Estimates for ideal, clean interfaces

Calculations on a Fm-3m Pb (111)/R-3m KHoS$_2$ (0001) stack with ML-r2SCAN+rVV10 (remark: this method failed a lab check: work of separation) yield a work of separation of 0.21 J/m².
With ML-r2SCAN+rVV10, we obtain for a Pnma LaLuO$_3$ (100)/Fd-3m ZnAl$_2$O$_4$ (110) stack a work of separation of 2.84 J/m².
With ML-r2SCAN+rVV10, we obtain for Pa-3 PdAs2(111) on P63/mmc Nb4AlC3(0001) a work of separation of 3.76 J/m².
Calculations on I-42d ZnSnP2(110) on Fm-3m PbTe(110) with ML-r2SCAN+rVV10 yield a work of separation of 0.59 J/m².
Calculations on a Fm-3m LaMg$_3$ (100)/I4/mmm Pt$_2$Si (100) stack with ML-r2SCAN+rVV10 yield a work of separation of 3 J/m².
With ML-r2SCAN+rVV10, we obtain for TiAl (101) on top of zircon-type ZrSiO$_4$ (100) (remark: this method failed a lab check: a work of adhesion's change between two substrates) a work of separation of 1.34 J/m².
With ML-r2SCAN+rVV10, we obtain for a P6$_3$/mmc Tl (0001)/P-6m2 NbN (10-10) stack a work of separation of 1.03 J/m².
Calculations on a P4/nmm LaCuOSe (100)/F-43m AlAs (110) stack with ML-r2SCAN+rVV10 yield a work of separation of 0.66 J/m².
With ML-r2SCAN+rVV10, we obtain for a Fd-3m PrPt$_2$ (111)/P3$_2$21 SiO$_2$ (10-10) stack (remark: this method failed a lab check: work of separation) a work of separation of 3.3 J/m².
Calculations on Au (111) on top of γ-LiAlO2-type LiAlO$_2$ (100) with ML-r2SCAN+rVV10 (remark: this method failed a lab check: a work of adhesion's change between two substrates) yield a work of separation of 0.52 J/m².
Calculations on a Cmcm NiB (010)/Fm-3m CdF$_2$ (110) stack with ML-r2SCAN+rVV10 (remark: this method failed a lab check: work of separation) yield a work of separation of 0.9 J/m².
Calculations on a Pm-3m TiRu (111)/P-6m2 WC (11-20) stack with ML-r2SCAN+rVV10 yield a work of separation of 4.57 J/m².
With ML-r2SCAN+rVV10, we obtain for a Cmcm YSi (010)/Pm-3m KMgH$_3$ (110) stack (remark: this method failed a lab check: work of separation) a work of separation of 0.89 J/m².
With ML-r2SCAN+rVV10, we obtain for P-421c Pd4Se(110) on C2/m Nb2Se(100) a work of separation of 2.74 J/m².
With ML-r2SCAN+rVV10, we obtain for a Pm-3m NiAl (110)/Pm-3m CsPbF$_3$ (110) stack (remark: this method failed a lab check: work of separation) a work of separation of 0.83 J/m².
Calculations on a Pnma CoB (001)/I4$_1$/amd YVO$_4$ (110) stack with ML-r2SCAN+rVV10 (remark: this method failed a lab check: work of separation) yield a work of separation of 1.66 J/m².
Calculations on Cu(001) on IrO2(110) (rutile structure) with ML-r2SCAN+rVV10 (remark: this method has passed no lab check, and failed one on pairs that react) yield a work of separation of 2.47 J/m².
Calculations on a P4mm BaTiO$_3$ (110)/F-43m YNiSb (110) stack with ML-r2SCAN+rVV10 yield a work of separation of 1.69 J/m².
Calculations on Cmcm Hf3AlN(001) on Cmcm ZrSi2(010) with ML-r2SCAN+rVV10 yield a work of separation of 3.55 J/m².
With ML-r2SCAN+rVV10, we obtain for an I4$_1$md TaAs (103)/Fm-3m NbN (100) stack a work of separation of 1.5 J/m².
Calculations on an I-42d CuInTe$_2$ (001)/Fm-3m BaO (100) stack with ML-r2SCAN+rVV10 yield a work of separation of 0.45 J/m².
Calculations on a Fm-3m Au (110)/Cmcm Nb$_2$B$_3$ (010) stack with ML-r2SCAN+rVV10 yield a work of separation of 3.51 J/m².
With ML-r2SCAN+rVV10, we obtain for Pm-3m TmIn3(110) on R-3m RbSmSe2(10-14) (remark: this method failed a lab check: work of separation) a work of separation of 0.84 J/m².
With ML-r2SCAN+rVV10, we obtain for P21/c SrBiO3(010) on Pm-3m SrZrO3(110) a work of separation of 2.5 J/m².
Calculations on C2/c CaAl4O7(100) on P21/c Pb2O3(10-1) with ML-r2SCAN+rVV10 yield a work of separation of 1.38 J/m².
With ML-r2SCAN+rVV10, we obtain for a P-6m2 NbN (10-11)/P6/mmm BaAg$_5$ (0001) stack a work of separation of 2.33 J/m².
Calculations on Hf (0001) on top of wolframite-type ZnWO$_4$ (010) with ML-r2SCAN+rVV10 (remark: this method failed a lab check: a work of adhesion's change between two substrates) yield a work of separation of 2.77 J/m².
Calculations on a Cmcm HfGe$_2$ (010)/Cmce BaSiN$_2$ (010) stack with ML-r2SCAN+rVV10 (remark: this method failed a lab check: work of separation) yield a work of separation of 0.85 J/m².
With ML-r2SCAN+rVV10, we obtain for a P-3m1 TiTe$_2$ (0001)/Cmcm NbB (010) stack a work of separation of 2.13 J/m².
Calculations on a P-1 HfZrO$_4$ (001) [baddeleyite (001)]/I4/mmm Ba$_4$Sb$_2$O (001) stack with ML-r2SCAN+rVV10 yield a work of separation of 1.04 J/m².
Calculations on an I4/mmm VNi$_3$ (001)/Pm-3m Po (100) stack with ML-r2SCAN+rVV10 yield a work of separation of 2.45 J/m².
With ML-r2SCAN+rVV10, we obtain for R-3m Bi2Te3(0001) on C2/c ZrMo2O8(20-1) a work of separation of 0.33 J/m².